Estimated by a model fitted to DFT

## monoclinic HfO2 [P21/c], Re on Hf's site next to a vacancy of Hf
ML-estimated DFT-HSE06 results
pairing energy ((Re<sub>Hf</sub>-V<sub>Hf</sub>)<sup>••</sup> from Re<sub>Hf</sub><sup>••</sup> + V<sub>Hf</sub><sup>×</sup>, energy released on pairing): 0.88 eV

## alpha-SnO [P4/nmm], B on Sn's site next to interstitial Na
ML-predicted DFT-HSE06 results
pairing energy (Fermi energy at the conduction band edge, energy released on pairing): 0.63 eV

## alpha-Al<sub>2</sub>O<sub>3</sub> [R-3c, No. 167], complex formed by oxygen-site carbon and an oxygen interstitial
ML-estimated DFT-HSE06 results
pairing energy ((C<sub>O</sub>-O<sub>i</sub>)<sup>•</sup> from C<sub>O</sub><sup>•</sup> + O<sub>i</sub><sup>×</sup>, energy released on pairing): 3.76 eV

## bixbyite In<sub>2</sub>O<sub>3</sub> [Ia-3, No. 206], complex formed by indium-site aluminum and indium-site lutetium
surrogate DFT-HSE06 results
pairing energy (neutral defects, energy released on pairing): 0.02 eV

## monoclinic ZnGaInO<sub>4</sub> [P2/m, No. 10], complex formed by indium-site barium and zinc-site titanium, an ordered alloy
ML-predicted DFT-HSE06 results
pairing energy (neutral defects, energy released on pairing): 2.95 eV

## cubic BAs [F-43m, No. 216], complex formed by arsenic-site chlorine and a boron vacancy
ML-DFT-HSE06 results
pairing energy ((Cl<sub>As</sub>-V<sub>B</sub>)<sup>•</sup> from Cl<sub>As</sub><sup>•</sup> + V<sub>B</sub><sup>×</sup>, energy released on pairing): 2.63 eV

## ZnSe, migration of the manganese interstitial, q = +2
ML-predicted DFT-HSE06 results
migration barrier: 0.62 eV

## Si, complex formed by a gold substitutional and an iron substitutional
ML-estimated DFT-HSE06 results
pairing energy (neutral defects, energy released on pairing): 1.12 eV

## Ge, complex formed by a phosphorus substitutional and a tellurium substitutional
ML-estimated DFT-HSE06 results
pairing energy (neutral defects, energy released on pairing): 0.33 eV

## AlAs [F-43m], Ni migration by the interstitial mechanism, zinc-blende, charge +1
ML-estimated DFT-HSE06 results
migration barrier: 0.33 eV

## GaN, complex formed by gallium-site manganese and gallium-site molybdenum
estimated DFT-HSE06 results
remark: shallow levels aren't counted
charge-state transition level (2+/1+) referenced to the VBM: 1.34 eV

## wurtzite BeO [P63mc], vacancy of O next to interstitial Na
ML-DFT-HSE06 results
remark: shallow levels aren't counted
charge-state transition level (1-/3-) referenced to the VBM: 8.49 eV

## cubic NiSi<sub>2</sub> [Fm-3m, No. 225], migration of the fluorine interstitial, fluorite-type
ML-predicted DFT-r2SCAN results
migration barrier: 0.7 eV

## orthorhombic Si<sub>2</sub>N<sub>2</sub>O [Cmc2<sub>1</sub>, No. 36], complex formed by a nitrogen vacancy and an oxygen vacancy
ML-DFT-HSE06 results
remark: shallow levels aren't counted
charge-state transition level (1+/0) referenced to the VBM: 2.77 eV

## α-quartz SiO<sub>2</sub>, complex formed by the sodium interstitial and the sodium interstitial
ML-estimated DFT-HSE06 results
pairing energy ((Na<sub>i</sub>-Na<sub>i</sub>)<sup>×</sup> from Na<sub>i</sub>′ + Na<sub>i</sub><sup>•</sup>, energy released on pairing): 2.23 eV

## hexagonal BN, complex formed by boron-site beryllium and boron-site indium
ML-DFT-HSE06 results
pairing energy ((Be<sub>B</sub>-In<sub>B</sub>)′ from Be<sub>B</sub>′ + In<sub>B</sub><sup>×</sup>, energy released on pairing): 0.07 eV

## Cu2O [Pn-3m], Lu on Cu's site next to interstitial F
ML-predicted DFT-HSE06 results
pairing energy (Fermi energy at the valence band edge, energy released on pairing): 1.06 eV

## monoclinic ZrO2 [P21/c], N on O's site next to Na on Zr's site
ML-predicted DFT-HSE06 results
pairing energy ((N<sub>O</sub>-Na<sub>Zr</sub>)<sup>×</sup> from N<sub>O</sub><sup>•</sup> + Na<sub>Zr</sub>′, energy released on pairing): 2.93 eV

## monoclinic ordered Hf<sub>0.5</sub>Zr<sub>0.5</sub>O<sub>2</sub> [Pc, No. 7], complex formed by zirconium-site aluminum and zirconium-site magnesium, an ordered alloy
surrogate DFT-HSE06 results
remark: shallow levels aren't counted
charge-state transition level (1-/3-) referenced to the VBM: 1.74 eV

## tetragonal ordered In<sub>0.5</sub>Ga<sub>0.5</sub>As [P-4m2, No. 115], selenium–vacancy pair moving on the arsenic sublattice, ordered zinc-blende, q = -2
surrogate DFT-r2SCAN results
migration barrier: 2.7 eV

## ZnO, complex formed by oxygen-site phosphorus and the copper interstitial
ML-DFT-HSE06 results
remark: shallow levels aren't counted
charge-state transition level (2+/1+) under the CBM: 2 eV

## cubic diamond (C), complex formed by a bismuth substitutional and a tin substitutional
surrogate DFT-HSE06 results
remark: shallow levels aren't counted
charge-state transition level (2+/1+) referenced to the VBM: 0.42 eV

## 4H-SiC [P6<sub>3</sub>mc, No. 186], complex formed by silicon-site fluorine and a carbon vacancy
ML-predicted DFT-HSE06 results
remark: shallow levels aren't counted
charge-state transition level (3+/2+) referenced to the VBM: 0.43 eV

## 2H-MoS2 [P63/mmc], As on S's site next to interstitial N
ML-predicted DFT-HSE06 results
pairing energy (Fermi energy at mid-gap, energy released on pairing): 0.88 eV

## β-Si3N4 [P63/m], As on N's site next to Ge on Si's site
ML-predicted DFT-HSE06 results
pairing energy ((As<sub>N</sub>-Ge<sub>Si</sub>)′′ from As<sub>N</sub><sup>×</sup> + Ge<sub>Si</sub>′′, energy released on pairing): 1.03 eV

## AlN, complex formed by aluminum-site magnesium and aluminum-site manganese
ML-predicted DFT-HSE06 results
remark: shallow levels aren't counted
charge-state transition level (0/1-) referenced to the VBM: 1.84 eV

## β-Ga<sub>2</sub>O<sub>3</sub> [C2/m, No. 12], complex formed by gallium-site barium and oxygen-site chlorine
ML-estimated DFT-HSE06 results
pairing energy (Fermi level at the host's own trapped hole's level, energy released on pairing): 0.2 eV

## GaAs, complex formed by arsenic-site tellurium and the carbon interstitial
estimated DFT-HSE06 results
pairing energy ((Te<sub>As</sub>-C<sub>i</sub>)′ from Te<sub>As</sub><sup>•</sup> + C<sub>i</sub>′ + e⁻, energy released on pairing): 0.64 eV

## tetragonal HfSiO<sub>4</sub> [I4<sub>1</sub>/amd, No. 141], migration of the iron interstitial, zircon-type, q = +1
ML-DFT-HSE06 results
migration barrier: 0.5 eV

## anatase TiO<sub>2</sub>, complex formed by titanium-site tungsten and a titanium interstitial
surrogate DFT-HSE06 results
pairing energy (neutral defects, energy released on pairing): 0.55 eV

## rutile GeO<sub>2</sub>, complex formed by oxygen-site nitrogen and germanium-site zirconium
surrogate DFT-HSE06 results
pairing energy (Fermi energy at the valence band edge, energy released on pairing): 0.2 eV

## zircon-type ZrSiO<sub>4</sub>, complex formed by silicon-site calcium and the potassium interstitial
ML-estimated DFT-HSE06 results
pairing energy ((Ca<sub>Si</sub>-K<sub>i</sub>)<sup>••</sup> from Ca<sub>Si</sub><sup>•</sup> + K<sub>i</sub><sup>•</sup>, energy released on pairing): 0.38 eV